Machine-learning estimates, not calculations

Calculations on the Na_Hf substitutional defect directly beside Na substituting for Hf in monoclinic HfO2 with ML-HSE06 (remark: shallow levels aren't counted) yield a -2/-4 charge-state transition energy above the VBM of 1.99 eV.